monoclinic MgSb$_{2}$S$_{4}$ [No. 12]
functional: ML-r²SCAN+rVV10
rigidity modulus: 15.3 GPa

hexagonal AlV$_{2}$TiC$_{2}$ [No. 194]
functional: ML-r²SCAN
formation enthalpy: -0.74 eV/atom

amorphous S73W22Sn5 oxide
functional: ML-r²SCAN+rVV10
remark: a learned potential made the glass
ΔE$_{form}$: -1.83 eV/atom

Si$_{0.34375}$Ge$_{0.625}$Sn$_{0.03125}$/Ge$_{0.21875}$Si$_{0.78125}$, coherently strained to (110)-oriented Ge
functional: ML-HSE06 + spin-orbit coupling
remark: this method failed a lab check
valence band step from Si$_{0.78125}$Ge$_{0.21875}$ to Si$_{0.34375}$Ge$_{0.625}$Sn$_{0.03125}$: 0.25 eV